Within ML-r²SCAN+rVV10, Ac6GeSb2Se3 in C2/m is found to have a lowest-energy plasmon of 2 eV.
Within ML-DFT-r2SCAN, CaPd2Ag in R-3m is found to have a lowest-energy plasmon of 8 eV.
La2NiRh4P3 in P-4m2 was studied in ML-DFT-r2SCAN, where its lowest-energy plasmon equals 16 eV.
Within ML-DFT-r2SCAN, Mg9Ga10Co12Cu6Ni18 in P-6m2 is found to have a lowest-energy plasmon of 14 eV.
Within ML-DFT-r2SCAN, Ba2Au6ZnGe in Fm-3m is found to have a lowest-energy plasmon of 10 eV.
Hf2AlBr in P63/mmc was studied in ML-DFT-r2SCAN, where its lowest-energy plasmon equals 16 eV.
Within ML-DFT-r2SCAN, Y8CuAl3 in P63mc is found to have a lowest-energy plasmon of 13 eV.
Within ML-r²SCAN+rVV10, Pr3Fe2Te2 in C2/m is found to have a lowest-energy plasmon of 14 eV.